Estimates, from a fitted model

In contrast, Na<sub>2</sub>Ca<sub>3</sub>Al<sub>6</sub>NiGe<sub>7</sub> has an ML-estimated work function of 2.81 electron volts.